According to ML-r²SCAN, a neutral Ta vacancy defect ($\mathrm{v_{Ta}}$) in Ta$_{3}$As$_{4}$ in #71 (Ta-rich chemical potentials) has a defect formation enthalpy ΔH$_{f}$ of 1.46 eV.
According to ML-r²SCAN, a neutral O vacancy defect ($\mathrm{v_{O}}$) in Zn$_{2}$Mn$_{3}$O$_{7}$ in #2 (O-rich chemical potentials) has a defect formation enthalpy ΔH$_{f}$ of 3.24 eV.
At the ML-r²SCAN level, a neutral Cu vacancy in CuZn3InS5 in C2 (Cu-rich) shows a defect formation enthalpy ΔH$_{f}$ of 0.90 eV.
At the ML-r²SCAN level, a neutral S vacancy defect ($\mathrm{v_{S}}$) in Sn$_{4}$SeS$_{4}$ in #87 (S-rich chemical potentials) shows a defect formation enthalpy ΔH$_{f}$ of 1.22 eV.
At the ML-r²SCAN level, a neutral Tl vacancy in Ca8Tl2SN in P4/m (Tl-rich) shows a defect formation enthalpy ΔH$_{f}$ of 1.92 eV.
According to ML-r²SCAN, a neutral O vacancy defect ($\mathrm{v_{O}}$) in K$_{2}$RbBa$_{3}$Sb$_{3}$O$_{12}$ in #6 (O-rich chemical potentials) has a defect formation enthalpy ΔH$_{f}$ of 2.63 eV.
According to ML-r²SCAN, a neutral Zn vacancy defect ($\mathrm{v_{Zn}}$) in Zr$_{2}$ZnN in #63 (Zn-rich chemical potentials) has a defect formation enthalpy ΔH$_{f}$ of 2.18 eV.
According to ML-r²SCAN, a neutral O vacancy in Mn2SiHg2GeO10 in P-1 (O-rich) has a defect formation enthalpy ΔH$_{f}$ of 1.80 eV.